Task: estimate the ML-DFT (r2SCAN) result for trigonal La2HfGaCu4SiPd3 in #164.
Answer: shear-wave speed cs 1.86 km s⁻¹

Q: What does ML-DFT (r2SCAN) give for tetragonal V2CrRh9 in #123?
A: The shear-wave speed cs is 3.74 km s⁻¹.

Q: What does ML-DFT (r2SCAN) give for orthorhombic Ca2Ir5Sc4 in #30?
A: The shear-wave speed cs is 2.19 km s⁻¹.

Q: What does ML-DFT (r2SCAN) give for orthorhombic Zn5Ga in #65?
A: The shear-wave speed cs is 1.48 km s⁻¹.

Task: estimate the ML-DFT (r2SCAN) result for orthorhombic YPtGa in #62.
Answer: shear-wave speed cs 1.86 km s⁻¹

Q: What does ML-DFT (r2SCAN) give for cubic SbH12N3 in #221?
A: The shear-wave speed cs is 2.02 km s⁻¹.

Task: estimate the ML-r2SCAN+U result for trigonal Ca8CoMn8Si7O32 in #147.
Answer: shear-wave speed cs 3.80 km s⁻¹

Task: estimate the ML-DFT (r2SCAN) result for tetragonal La2Ni3GaSn4 in #115.
Answer: shear-wave speed cs 2.09 km s⁻¹

Q: What does ML-DFT (r2SCAN) give for orthorhombic Ba2CuGe3 in #69?
A: The shear-wave speed cs is 2.62 km s⁻¹.

Task: estimate the ML-DFT (r2SCAN) result for Ca6Mg11F34 in P-1.
Answer: shear-wave speed cs 3.73 km s⁻¹

Task: estimate the ML-r2SCAN+rVV10 result for monoclinic C8H12PbN10S2 in #9.
Answer: shear-wave speed cs 1.75 km s⁻¹

Task: estimate the ML-DFT (r2SCAN) result for HfVC in C2/m.
Answer: shear-wave speed cs 3.17 km s⁻¹

Q: What does ML-DFT (r2SCAN) give for cubic LaTi9ZnGaIr2 in #215?
A: The shear-wave speed cs is 2.44 km s⁻¹.

Task: estimate the ML-DFT (r2SCAN) result for orthorhombic AsAgRhCu in #47.
Answer: shear-wave speed cs 1.85 km s⁻¹

Task: estimate the ML-DFT (r2SCAN) result for trigonal Hf2V5Ni3 in #164.
Answer: shear-wave speed cs 2.73 km s⁻¹

Task: estimate the ML-DFT (r2SCAN) result for tetragonal ZrTiRh2Zn4 in #99.
Answer: shear-wave speed cs 2.41 km s⁻¹

Q: What does ML-DFT (r2SCAN) give for NdPd2Co in Pnma?
A: The shear-wave speed cs is 2.00 km s⁻¹.

Q: What does ML-DFT (r2SCAN) give for SiTaIr in I4/mmm?
A: The shear-wave speed cs is 2.79 km s⁻¹.

Q: What does ML-DFT (r2SCAN) give for hexagonal YZrCu4Al2 in #187?
A: The shear-wave speed cs is 3.14 km s⁻¹.

Task: estimate the ML-r2SCAN+U result for cubic Mg3VO4 in #221.
Answer: shear-wave speed cs 5.63 km s⁻¹

Q: What does ML-DFT (r2SCAN) give for tetragonal Sr2PdPt7 in #115?
A: The shear-wave speed cs is 1.95 km s⁻¹.

Task: estimate the ML-DFT (r2SCAN) result for hexagonal YNi6SnPdW3 in #189.
Answer: shear-wave speed cs 2.46 km s⁻¹

Q: What does ML-r2SCAN+rVV10 give for triclinic S12H26Y2O10 in #2?
A: The shear-wave speed cs is 2.18 km s⁻¹.

Task: estimate the ML-DFT (r2SCAN) result for monoclinic Ba2CaWO6 in #14.
Answer: shear-wave speed cs 2.94 km s⁻¹